Surrogate-model predictions

wurtzite GaN (P63mc), Cl on the N site next to Ta on the Ga site by ML-predicted HSE (remark: shallow levels aren't counted) -> (4+/2+) charge transition level above the VBM 1.57 eV
monoclinic HfO2, Ba on the Hf site next to Fe on the Hf site by surrogate HSE (remark: shallow levels aren't counted) -> (1−/2−) charge transition level above the VBM 1.98 eV
4H-SiC (P63mc), interstitial Co next to interstitial N by estimated HSE (remark: shallow levels aren't counted) -> (2+/1+) charge transition level above the VBM 0.44 eV
quartz (SiO2) (P3221), interstitial K next to interstitial Li by ML-predicted HSE (remark: shallow levels aren't counted) -> (2+/0) charge transition level above the VBM 5.03 eV
monoclinic ZrO2 (P21/c), Cl on O's site next to Sn on Zr's site by ML-estimated HSE (remark: shallow levels aren't counted) -> (4+/3+) charge transition level above the VBM 0.01 eV
hafnon (HfSiO4), Al on the Si site next to Ga on the Si site by ML-HSE (remark: shallow levels aren't counted) -> (1−/2−) charge transition level above the VBM 1.31 eV
β-Ga2O3, Be on the Ga site next to Ga on the O site by surrogate HSE (remark: shallow levels aren't counted) -> (2+/0) charge transition level above the VBM 3.14 eV
2H-WS2, In on the W site next to Ti on the W site by ML-HSE (remark: shallow levels aren't counted) -> (2−/3−) charge transition level above the VBM 1.11 eV
sapphire (Al2O3), F on the O site next to Fe on the Al site by surrogate HSE (remark: shallow levels aren't counted) -> (2−/3−) charge transition level above the VBM 7.69 eV
wurtzite ZnO (P63mc), Al on Zn's site next to C on O's site by estimated HSE (remark: shallow levels aren't counted) -> (3+/1+) charge transition level above the VBM 0.25 eV
MgO (Fm-3m), As on the O site next to Ga on the O site by ML-estimated HSE (remark: shallow levels aren't counted) -> acceptor ionization energy (0/1−) 4.13 eV
c-In2O3, Ga on the In site next to Li on the In site by surrogate HSE (remark: shallow levels aren't counted) -> (1−/2−) charge transition level above the VBM 1.43 eV